Machine-learning estimates, not calculations

Calculations on a defect pair of a Ni interstitial defect and Ga-site Zn in zinc-blende AsGa in F-43m, #216 with estimated DFT-HSE06 yield a binding energy (positive if they attract) (Fermi level at the conduction band's bottom) of 0.17 eV. With ML-predicted DFT-HSE06, we obtain for P on As's site next to a vacancy of Ga in CuAu-I ordered InGaAs2 in P-4m2 (an ordered alloy) a binding energy (positive if they attract) (between neutral defects) of 0.33 eV. With ML-DFT-HSE06, we obtain for a defect pair of a H interstitial defect and O-site S in tetragonal rutile O2Sn a binding energy (positive if they attract) (between neutral defects) of 0.16 eV. With ML-DFT-HSE06, we obtain for a defect pair of W-site Nb and W-site Ca in 2H-S2W a binding energy (positive if they attract) (Ca_W(0) + Nb_W(-1) + h⁺ → Ca_W–Nb_W(0)) of 0.45 eV. Calculations on a defect pair of a Ni interstitial defect and Si-site Mg in 4H-CSi with estimated DFT-HSE06 yield a binding energy (positive if they attract) (between neutral defects) of 2.37 eV. With surrogate DFT-HSE06, we obtain for a defect pair of a Cr interstitial defect and O-site F in monoclinic HfO2 in P2_1/c, #14 a binding energy (positive if they attract) (F_O(+1) + Cr_i(-1) → F_O–Cr_i(0)) of 0.53 eV. Calculations on a defect pair of an O antisite on the Si site and Si-site Li in alpha-quartz O2Si in P3_221, #154 with estimated DFT-HSE06 yield a binding energy (positive if they attract) (between neutral defects) of 3.08 eV. With ML-DFT-HSE06, we obtain for a defect pair of Ga-site Sr and Ga-site Cd in cubic GaP a binding energy (positive if they attract) (Cd_Ga(-1) + Sr_Ga(0) → Cd_Ga–Sr_Ga(-1)) of 0.15 eV. Calculations on Al on Mo's site next to interstitial Na in 2H-MoS2 in P63/mmc with estimated DFT-HSE06 yield a binding energy (positive if they attract) (Fermi level at the conduction band's bottom) of 1.34 eV. With ML-predicted DFT-HSE06, we obtain for a defect pair of a vacant In site and In-site B in zinc-blende InP in F-43m, #216 a binding energy (positive if they attract) (between neutral defects) of 0.16 eV. Calculations on a defect pair of a vacant N site and Ga-site Mg in wurtzite GaN with surrogate DFT-HSE06 yield a binding energy (positive if they attract) (between neutral defects) of 3.9 eV. Calculations on a defect pair of La-site Mg and Al-site K in rhombohedral perovskite AlLaO3 with ML-estimated DFT-HSE06 yield a binding energy (positive if they attract) (K_Al(+2) + Mg_La(-1) → K_Al–Mg_La(+1)) of 1.83 eV.